Learned estimates of DFT results for materials that may not exist.

tetragonal NaS4Ta5 [I4122] was studied in ML-r²SCAN+rVV10, where its estimated band gap equals 0.00 eV.

rhombohedral CsGaHf3In2Te3 [R3] was studied in ML-r²SCAN+rVV10, where its estimated band gap equals 0.00 eV.

Within ML-r2SCAN, Fe3CuN [Pm-3m] is found to have an estimated band gap of 0.00 eV.

orthorhombic ordered Zr0.5Ti0.5InNiSe1.5S1.5 [Amm2] was studied in ML-r2SCAN, where its estimated band gap equals 0.00 eV.

Within ML-r²SCAN+rVV10, triclinic Mn13Pt2 [P-1] is found to have an estimated band gap of 0.00 eV.

Within ML-r²SCAN+rVV10, Ba8NiHf2 [C2/m] is found to have an estimated band gap of 0.00 eV.

Within ML-r²SCAN+rVV10, monoclinic As8Cs5Pd11 [C2/c] is found to have an estimated band gap of 0.00 eV.

orthorhombic HfMg3O3PaTa [Cmcm] was studied in ML-r2SCAN, where its estimated band gap equals 0.00 eV.